{"formula": "Nd4SiPTe2", "sg": "P2/m", "xc": "ML-r2SCAN", "width of the hyperbolic region [eV]": 0.00}
{"formula": "intermetallic Mg5Ga3CuHg", "sg": "Amm2, no. 38", "xc": "ML-r2SCAN", "width of the hyperbolic region [eV]": 0.00}
{"formula": "Co6SiSb", "sg": "P4/mmm", "xc": "ML-r2SCAN", "width of the hyperbolic region [eV]": 0.00}
{"formula": "intermetallic MgY4In2Bi", "sg": "P4/n, no. 85", "xc": "ML-r2SCAN", "width of the hyperbolic region [eV]": 0.00}
{"formula": "vanadium niobium carbide VNb2C", "sg": "Cmcm, no. 63", "xc": "ML-r2SCAN", "width of the hyperbolic region [eV]": 0.00}
{"formula": "intermetallic Li4Co7Ni8Ir", "sg": "C2/m, no. 12", "xc": "ML-r2SCAN", "width of the hyperbolic region [eV]": 0.00}
{"formula": "Hf4Ga5Ni2Ir14Pt", "sg": "Pbam, no. 55", "xc": "ML-r2SCAN", "width of the hyperbolic region [eV]": 0.00}
{"formula": "P4Pt3Cu", "sg": "Pmm2", "xc": "ML-r2SCAN", "width of the hyperbolic region [eV]": 0.00}
{"formula": "Ti4SiC2In", "sg": "P-6m2, no. 187", "xc": "ML-r2SCAN", "width of the hyperbolic region [eV]": 0.00}
{"formula": "Sr16AsSe8S3", "sg": "P63/mcm, no. 193", "xc": "ML-r²SCAN+rVV10", "width of the hyperbolic region [eV]": 0.00}
{"formula": "Co3PdRu6Rh6Au8", "sg": "R3m, no. 160", "xc": "ML-r2SCAN", "width of the hyperbolic region [eV]": 0.00}
{"formula": "intermetallic V2CoSn2Ir3", "sg": "P63/mmc, no. 194", "xc": "ML-r2SCAN", "width of the hyperbolic region [eV]": 0.00}